{"formula": "Rb2HgCl4", "sg": "C2/m", "xc": "ML-r2SCAN+rVV10", "predicted band gap [eV]": 3.29}
{"formula": "PdLa5", "sg": "P2/m", "xc": "ML-r2SCAN+rVV10", "predicted band gap [eV]": 0.00}
{"formula": "BiMoNi6", "sg": "P4/mmm", "xc": "ML-r2SCAN", "predicted band gap [eV]": 0.00}
{"formula": "KLi3La4Mo4O20", "sg": "P4/nmm", "xc": "ML-r2SCAN", "predicted band gap [eV]": 3.03}
{"formula": "SrIr2AuGa4", "sg": "R-3m", "xc": "ML-r2SCAN", "predicted band gap [eV]": 0.00}
{"formula": "La2AgSn2", "sg": "P4/mbm", "xc": "ML-r2SCAN", "predicted band gap [eV]": 0.00}
{"formula": "Ho2Si2NiP2Pt3", "sg": "P-4m2", "xc": "ML-r2SCAN", "remark": "4f levels left out", "predicted band gap [eV]": 0.00}
{"formula": "sodium tetrasilicate (Na2Si4O9)", "sg": "P6_3/m", "xc": "ML-r2SCAN+rVV10", "predicted band gap [eV]": 5.65}
{"formula": "Ca12Mg3Zn3As2Pd10", "sg": "P42/mcm", "xc": "ML-r2SCAN", "predicted band gap [eV]": 0.00}
{"formula": "AlIrBe4", "sg": "Pmn2_1", "xc": "ML-r2SCAN", "predicted band gap [eV]": 0.00}
{"formula": "Tl2PtBrF3", "sg": "Amm2", "xc": "ML-r2SCAN+rVV10", "predicted band gap [eV]": 1.62}
{"formula": "Sc5Ag", "sg": "P4/mmm", "xc": "ML-r2SCAN", "predicted band gap [eV]": 0.00}